Ni3Al4O9 (Cm)
functional: ML-r2SCAN
elastic constant (C66): 96 GPa

Ra2ZrWS6 (I4/mmm)
functional: ML-r²SCAN+U
elastic constant (C66): 45 GPa

Ag4 Au4 Mg4 Pt1 Y2 (No. 109)
functional: ML-r2SCAN
elastic constant (C66): 40 GPa

Al1 Cu2 Sc2 (No. 127)
functional: ML-r2SCAN
elastic constant (C66): 52 GPa

C2 Ca1 Co2 (No. 139)
functional: ML-r2SCAN
elastic constant (C66): 156 GPa

Mg2Co3Cd (Cmmm)
functional: ML-r2SCAN
elastic constant (C66): 37 GPa

Mo4 Rh1 V5 (No. 123)
functional: ML-r2SCAN
elastic constant (C66): 59 GPa

Au2Sn (C2/m)
functional: ML-r2SCAN
elastic constant (C66): 22 GPa

Au2 Sr1 Th1 (No. 38)
functional: ML-r2SCAN
elastic constant (C66): 28 GPa

Al1 Pd9 Pt2 (No. 123)
functional: ML-r2SCAN
elastic constant (C66): 83 GPa

Be2 O8 Si3 (No. 5)
functional: ML-r2SCAN
elastic constant (C66): 62 GPa

Al3 Ga2 Zn4 (No. 71)
functional: ML-r2SCAN
elastic constant (C66): 24 GPa

Al4 Ba1 Zn2 (No. 65)
functional: ML-r2SCAN
elastic constant (C66): 34 GPa

Ba1 Cd2 O7 Sn2 (No. 25)
functional: ML-r2SCAN
elastic constant (C66): 74 GPa

B2 La3 Rh7 (No. 12)
functional: ML-r2SCAN
elastic constant (C66): 46 GPa

CaTaGaAl (Amm2)
functional: ML-r2SCAN
elastic constant (C66): 77 GPa

Al3 B28 (No. 1)
functional: ML-r2SCAN
elastic constant (C66): 183 GPa

Sr3Li2O (Cmcm)
functional: ML-r²SCAN+rVV10
elastic constant (C66): 9 GPa

Ag2 In1 Sr2 (No. 15)
functional: ML-r2SCAN
elastic constant (C66): 18 GPa

Si2 Ti1 W1 (No. 38)
functional: ML-r2SCAN
elastic constant (C66): 169 GPa

La6 O25 Se10 Ti10 Y4 (No. 139)
functional: ML-r2SCAN
elastic constant (C66): 83 GPa

Hf9 Ni2 P2 Te2 (No. 66)
functional: ML-r2SCAN
elastic constant (C66): 84 GPa

In16H14C33S2N4 (Cmc21)
functional: ML-r²SCAN+rVV10
elastic constant (C66): 43 GPa

C12H36AgBiI12N4 (No. 2)
functional: ML-r²SCAN+rVV10
elastic constant (C66): 7 GPa